Estimated by a model fitted to DFT

monoclinic HfO2 (P21/c), Li on Hf's site next to S on O's site
functional: ML-predicted HSE
E_bind (positive = bound) for Li_Hf^1- + S_O^6+ ⇌ (Li_Hf–S_O)^5+: 6.14 eV